Estimated by a model fitted to DFT

Compound & Symmetry & System & Method & Result \\
\hline
InGaZnO4 & P2/m & single Ga vacancy immediately neighbouring a single Cd atom replacing Ga, an ordered alloy & estimated HSE06 & binding energy (attraction positive) for Cd_Ga(-1) + v_Ga(-3) → Cd_Ga–v_Ga(-4) -1.05 eV \\
monoclinic ZrO2 & - & Lu_Zr-C_i complex & ML-HSE06 & neutral binding energy 3.08 eV \\
α-quartz GeO2 & P3121 & single Si atom replacing O next to Cl occupying one O site & ML-predicted HSE06 & binding energy (positive if they attract) (Cl_O(+1) + Si_O(-2) → Cl_O–Si_O(-1)) 2.26 eV \\
β-Si3N4 & - & nearest-neighbor pair of a N vacancy and substitutional Ca on the Si sublattice & ML-HSE06 & binding energy (positive if they attract) (Fermi level at the conduction band's bottom) -0.49 eV \\